Surrogate-model predictions

molybdenite (molybdenum disulphide) (No. 194), Cl–Mn defect pair (Cl(S)–Mnᵢ) by ML-predicted HSE06 -> binding energy ((Cl(S)–Mnᵢ)²⁺ formed from Cl(S)¹⁺ + Mnᵢ¹⁺, > 0 is attractive) 0.06 eV
bixbyite scandia, Cu interstitial migration, q = +1 by ML-estimated HSE06 -> migration barrier 0.78 eV
4H-silicon carbide, O–Ni defect pair (O(C)–Niᵢ) by ML-predicted HSE06 -> binding energy ((O(C)–Niᵢ)¹⁺ formed from O(C)¹⁺ + Niᵢ⁰, > 0 is attractive) 1.21 eV
zincite (zinc oxide), S–Sb defect pair (S(O)–Sb(Zn)) by ML-estimated HSE06 -> binding energy (neutral pair from neutral constituents, > 0 is attractive) 0.12 eV
anatase TiO2 (I41/amd), Mo on Ti's site next to interstitial H by ML-estimated HSE06 -> binding energy (n-type limit, E_F = E_c, > 0 is attractive) 0.03 eV
monoclinic HfO2 (P21/c), C on O's site next to interstitial vanadium (V, which isn't a vacancy) by ML-estimated HSE06 (remark: shallow levels aren't counted) -> charge-state transition level (1−/2−) referenced to the VBM 5 eV
zinc-blende gallium arsenide, Ba–Ba defect pair (Ba(Ga)–Ba(Ga)) by estimated HSE06 -> binding energy (neutral pair from neutral constituents, > 0 is attractive) 0.61 eV
bixbyite yttria, Sc–Si defect pair (Sc(Y)–Si(Y)) by estimated HSE06 -> binding energy ((Sc(Y)–Si(Y))¹⁺ formed from Sc(Y)⁰ + Si(Y)¹⁺, > 0 is attractive) 0.33 eV
m-zirconium dioxide, Ga–Co defect pair (Ga(Zr)–Coᵢ) by estimated HSE06 (remark: shallow levels aren't counted) -> charge-state transition level (2+/1+) referenced to the VBM 1.56 eV
germanium-I, Cl–Zn defect pair (Cl(Ge)–Zn(Ge)) by ML-estimated HSE06 -> binding energy (E_F = E_v + E_g/2, > 0 is attractive) 2.05 eV
zinc-blende ZnSe, Re–Si defect pair (Re(Zn)–Si(Zn)) by estimated HSE06 -> binding energy ((Re(Zn)–Si(Zn))²⁺ formed from Re(Zn)⁰ + Si(Zn)²⁺, > 0 is attractive) 0.19 eV
gallium antimonide-I, Be–F defect pair (Be(Ga)–Fᵢ) by surrogate HSE06 -> binding energy ((Be(Ga)–Fᵢ)⁰ formed from Be(Ga)¹⁻ + Fᵢ¹⁺, > 0 is attractive) 0.49 eV
bulk 2H-tungsten diselenide, vanadium interstitial migration, q = +2 by ML-predicted r²SCAN -> migration barrier 1.47 eV
c-silicon, Cl–Fe defect pair (Clᵢ–Feᵢ) by ML-estimated HSE06 -> binding energy (neutral pair from neutral constituents, > 0 is attractive) 0.7 eV
wurtzite gallium nitride (No. 186), W–Be defect pair (W(Ga)–Beᵢ) by surrogate HSE06 (remark: shallow levels aren't counted) -> charge-state transition level (3+/2+) referenced to the VBM 1.64 eV
β-Ga2O3 (C2/m), Na on Ga's site next to Sn on Ga's site by ML-HSE06 -> binding energy ((Na(Ga)–Sn(Ga))¹⁻ formed from Na(Ga)²⁻ + Sn(Ga)¹⁺, > 0 is attractive) 0.87 eV
ordered ferroelectric Hf₀.₅Zr₀.₅O₂, Fe interstitial migration, q = +1 by estimated r²SCAN -> migration barrier 1.94 eV
tungstenite (tungsten disulfide) (No. 194), Mo–Se defect pair (Mo(W)–Se(S)) by ML-HSE06 -> binding energy (neutral pair from neutral constituents, > 0 is attractive) -0.1 eV
α-quartz germania (No. 152), In–Mg defect pair (In(Ge)–Mg(Ge)) by estimated HSE06 -> binding energy ((In(Ge)–Mg(Ge))¹⁺ formed from In(Ge)⁰ + Mg(Ge)¹⁺, > 0 is attractive) 1.8 eV
α-quartz silica, S interstitial migration, q = +2 by ML-r²SCAN -> migration barrier 0.94 eV
alpha-aluminum oxide (No. 167), P–Cu defect pair (P(Al)–Cuᵢ) by surrogate HSE06 -> binding energy (E_F = E_v + E_g/2, > 0 is attractive) -0.34 eV
zinc-blende GaP (F-43m), Be on Ga's site next to interstitial H by ML-predicted HSE06 -> binding energy ((Be(Ga)–Hᵢ)⁰ formed from Be(Ga)¹⁻ + Hᵢ¹⁺, > 0 is attractive) 1.02 eV
zinc-blende InP (F-43m), Cl on P's site next to S on P's site by estimated HSE06 (remark: shallow levels aren't counted) -> charge-state transition level (3+/1+) referenced to the VBM 0.79 eV
c-boron nitride, Ga–O defect pair (Ga(B)–O(N)) by ML-HSE06 (remark: shallow levels aren't counted) -> charge-state transition level (1+/0) referenced to the VBM 4.15 eV